Formula, Symmetry, Case, Method, Remark, Result
As₄CdIn₂Sn, I4̄2m, -, ML-HSE06 hybrid DFT, -, formation energy -0.3 eV atom⁻¹
MgO₄Rh₂, Fd3̄m, -, "ML-r²SCAN, quasi-harmonic to first order", -, αV/3 at room temperature (r2SCAN) 4 ppm/°C
gold(111) on top of strontium oxide (110), -, -, ML-r²SCAN+rVV10 with HSE06 band edges, -, ΦBn 2.5 eV
C10H12Bi2O16, P21/c, -, ML-r²SCAN+rVV10, -, conduction-band effective mass 4 m0
"crystalline HfWC₂/amorphous hafnium oxide, with 4.5 interfacial O atoms per nm²", -, -, ML-r2SCAN meta-GGA, a learned potential made the glass, unrelaxed work of adhesion 3.3 J/m²
(101̄2) InN₃Nb₄ surface, P6₃/mmc, -, ML-DFT (PBEsol), -, surface energy σ 2.1 J/m²
Ti, P6₃/mmc, dilute solid solution of scandium, ML-r2SCAN meta-GGA, -, heat of solution ΔH_sol from the pure element 0.4 eV
film of dysprosium dihydride (111) [Fm3̄m] on calcium oxide (100) [Fm3̄m], -, -, ML-r²SCAN+rVV10 with HSE06 band edges, this method failed a lab check; 4f levels left out, ΦBn 1.5 eV
(110) Ag₆Na surface, Pm3̄m, -, ML-r2SCAN meta-GGA, -, work function Φ 3.7 eV
Cu₂O₄Pd, P1̄, -, ML-r²SCANh, -, high-frequency relative permittivity 10
K₂Nb₂O₇Ra, I4/mmm, -, ML-r2SCAN meta-GGA, -, hole mass 3 m0
amorphous Hf₀.₈Zr₀.₂O₂/single-layer tungsten diselenide interface, -, -, ML-r²SCAN with hybrid band edges, a learned potential made the glass; this method failed a lab check, "conduction band offset (CBO, the insulator relative to the semiconductor) 1.4 eV"